{"compound": "amorphous 88.7La2O3-11.3SnO2 (mol%)", "method": "ML-r2SCAN+rVV10", "remark": "a learned potential made the glass", "formation energy relative to the pure elements [eV atom⁻¹]": -3.6}
{"compound": "Pb2NBr", "space_group": "R-3m", "method": "ML-r2SCAN and r2SCAN+rVV10", "ion-clamped dielectric constant": 10}
{"compound": "ordered Al1.5Ga0.5Sb(10-10) surface", "space_group": "P6/mmm, hexagonal", "method": "ML-DFT-r2SCAN", "surface energy γ [J m-2]": 0.5}
{"compound": "SrCe3V2Se10", "space_group": "C2/m", "method": "ML-DFT-r2SCAN", "enthalpy of formation [eV atom⁻¹]": -1.6}
{"compound": "AlAs/GaSb0.875P0.125 on InP(001)", "method": "ML-HSE06 with spin–orbit coupling", "remark": "this method failed a lab check", "hole barrier from AlAs into GaSb0.875P0.125 [eV]": -1.1}
{"compound": "NbPd9Al2", "space_group": "P6_3, hexagonal", "method": "ML-DFT-r2SCAN", "plasma frequency [eV]": 2.9}
{"compound": "IrV3(011) surface", "space_group": "Immm, orthorhombic", "method": "ML-DFT-r2SCAN", "E_vac − EF [eV]": 3.9}
{"compound": "Ba12SiGe3As16", "space_group": "P-1", "method": "ML-r2SCAN+rVV10", "hole effective mass mp* [mₑ]": 2.2}